Estimated by a model fitted to DFT

ML-HSE06 gives the Mg–O complex (Mg_Hf–O_i) in monoclinic HfO2 (space group P21/c) a binding energy E_b for (Mg_Hf–O_i)⁺¹ formed from Mg_Hf⁰ + O_i⁺¹ (energy released on pairing) of 1.33 eV.
ML-predicted HSE06 predicts that the Be–P complex (Be_C–P_Si) in 4H-SiC has a binding energy E_b for neutral pair from neutral constituents (energy released on pairing) of 3.86 eV.
estimated HSE06 predicts that the N–O complex (N_O–O_i) in monoclinic ZrO2 (space group P21/c) (remark: shallow levels aren't counted) has an ε(+5/+6) − E_v of 0.03 eV.
ML-predicted HSE06 gives the Ca–Mn complex (Ca_Ga–Mn_i) in monoclinic Ga2O3 (remark: shallow levels aren't counted) an ε(+1/+2) − E_v of 1.85 eV.